Predictions of a model fitted to DFT for materials that may not exist (not first-principles results).

When hexagonal Sn₃IrAu₂Zn₃ (P6̄2m, no. 189) is calculated with ML-DFT (r2SCAN), the mean imaginary dielectric constant ε₂ due to interband transitions at wavelengths of 800 to 2500 nm is 54.3.
When a-(SiO₂)₀.₅₀₃(TiO₂)₀.₃₅₄(Ga₂O₃)₀.₁₄₃ is calculated with ML-r2SCAN+rVV10 (remark: a learned potential made the glass), the bond length averaged over all bonds is 1.771 Å.